Estimates for ideal, clean interfaces

ML-predicted r2SCAN+rVV10 predicts that Pmmn Cu3Al(001) on P4/nmm TaMoN(001) has a work of separation W_sep of 1.8 J/m².
ML-predicted r2SCAN+rVV10 predicts that CoPt(001) [P4/mmm] on an InGaAs2(001) [P-4m2] [zincblende (100)] substrate (remark: this method failed a lab check: work of separation) has a work of separation W_sep of 3 J/m².
ML-predicted r2SCAN+rVV10 gives Pnma TiSi(110) on R-3 MnTiO3(10-14) (remark: this method failed a lab check: work of separation) a work of separation W_sep of 2 J/m².
ML-predicted r2SCAN+rVV10 predicts that ZrS(001) [P4/nmm] on an YSb(100) [Fm-3m] substrate has a work of separation W_sep of 0.5 J/m².
ML-predicted r2SCAN+rVV10 gives Y2BiO2(103) [I4/mmm] on a MnPt(101) [P4/mmm] substrate a work of separation W_sep of 1.8 J/m².
ML-predicted r2SCAN+rVV10 gives ZrB12(111) [Fm-3m] on a V2GaC(0001) [P6_3/mmc] substrate a work of separation W_sep of 7.9 J/m².
ML-predicted r2SCAN+rVV10 gives Pd2Si(10-10) [P-62m] on a Cs2GeF6(111) [Fm-3m] substrate (remark: this method failed a lab check: work of separation) a work of separation W_sep of 0.3 J/m².
ML-predicted r2SCAN+rVV10 predicts that MoB(112) covered by K(110) (remark: this method has passed no lab check, and failed one on pairs that react) has a work of separation W_sep of 1.2 J/m².
ML-predicted r2SCAN+rVV10 gives GdVO4(100) [I4_1/amd] on a ZrO2(101) [P4_2/nmc] substrate a work of separation W_sep of 1.4 J/m².
ML-predicted r2SCAN+rVV10 predicts that LuRh2(110) [Fd-3m] on a TiAl3(001) [I4/mmm] substrate has a work of separation W_sep of 4.4 J/m².
ML-predicted r2SCAN+rVV10 predicts that RbTbS2(10-14) [R-3m] on a Cu2CdSiTe4(110) [I-42m] substrate has a work of separation W_sep of 0.5 J/m².
ML-predicted r2SCAN+rVV10 gives Fm-3m Ni(111) on Fm-3m Cu(110) a work of separation W_sep of 3.3 J/m².